* Al5As3Se3 (Pmm2): ML-HSE06 hybrid DFT high-frequency dielectric constant 6.57
* BaSrB$_{4}$F$_{16}$ (P2$_{1}$): ML-HSE06 hybrid DFT high-frequency dielectric constant 1.88
* Ge2Te3S (Cm): ML-HSE06 hybrid DFT high-frequency dielectric constant 8.4
* Mg$_{3}$Be$_{8}$Al$_{6}$GeSiN$_{16}$ (P3m1): ML-r2SCAN meta-GGA r2SCAN high-frequency relative permittivity 4.41
* ErY(AlO$_{3}$)$_{2}$ (R-3): ML-r2SCAN meta-GGA r2SCAN high-frequency relative permittivity 3.67
* PdTaF$_{6}$ (R-3): ML-HSE06 hybrid DFT high-frequency dielectric constant 2.50
* Sr$_{3}$Ti$_{3}$NiSb$_{2}$O$_{13}$ (P2$_{1}$): ML-r2SCAN meta-GGA high-frequency dielectric constant 5.01
* K$_{2}$NaAlAs$_{2}$ (Ibam): ML-r2SCAN meta-GGA high-frequency dielectric constant 5.76
* BiAsO4 (P21/c): ML-r2SCAN+U and HSE06 high-frequency dielectric constant 4.32
* bismuth phosphate (I4$_{1}$/amd): ML-HSE06 hybrid DFT high-frequency dielectric constant 3.81
* Al6In5Bi4Sb15 (Cm): ML-r2SCAN and r2SCAN+rVV10 high-frequency dielectric constant 15.6
* HoRbO$_{2}$ (P1): ML-r2SCANh high-frequency dielectric constant 3.18
* KNa$_{2}$Ni$_{3}$H$_{9}$ (P1): ML-r2SCAN+U and HSE06 high-frequency dielectric constant 4.86
* Li$_{2}$ZnIn$_{2}$GeS$_{7}$ (P1): ML-r2SCAN meta-GGA high-frequency dielectric constant 4.94
* NaDyTi$_{2}$O$_{6}$ (Pmn2$_{1}$): ML-r2SCANh high-frequency dielectric constant 5.15
* TaCrO$_{5}$ (C2/c): ML-HSE06 hybrid DFT high-frequency dielectric constant 4.71
* Ag2SeO4 (I-42m): ML-r2SCAN meta-GGA high-frequency dielectric constant 3.64
* Ca5P2I4 (C222): ML-r2SCAN meta-GGA r2SCAN high-frequency relative permittivity 4.76
* Sr$_{3}$Ce(CO$_{3}$)$_{3}$(PO$_{4}$) (R3m): ML-r2SCAN+U and PBEsol+U high-frequency dielectric constant 3.05
* NaCrTi$_{2}$O$_{6}$ (C2/c): ML-r2SCAN+U and HSE06 high-frequency dielectric constant 3.81
* barium iodide (P2$_{1}$/c): ML-HSE06 hybrid DFT high-frequency dielectric constant 3.85
* Al$_{2}$SnMoO$_{7}$ (P2$_{1}$): ML-PBEsol+U high-frequency dielectric constant 4.84
* TlSmSe$_{2}$ (R-3m): ML-r2SCAN and r2SCAN+rVV10 high-frequency dielectric constant 7.51
* TbCu3S3 (R-3): ML-HSEsol high-frequency dielectric constant 7.59
* SnGeTeO6 (Cm): ML-r2SCAN meta-GGA high-frequency dielectric constant 4.52
* NaLi7N24 (R-3): ML-r2SCANh high-frequency dielectric constant 2.66
* CuBi$_{2}$PdO$_{6}$ (R3): ML-r2SCAN meta-GGA high-frequency dielectric constant 11.1
* In2OF3 (P-1): ML-r2SCAN+rVV10 and HSE06 high-frequency dielectric constant 3.41
* Sr$_{16}$V$_{3}$CrCo$_{4}$O$_{32}$ (Cmmm): ML-HSE06 hybrid DFT high-frequency dielectric constant 5.09
* AlAt (Cmcm): ML-r2SCAN meta-GGA r2SCAN high-frequency relative permittivity 8.6
* YAsO3 (C2/c): ML-r2SCAN meta-GGA high-frequency dielectric constant 3.68
* Be$_{5}$Te$_{3}$Se$_{2}$ (I-4m2): ML-HSE06 hybrid DFT high-frequency dielectric constant 6.29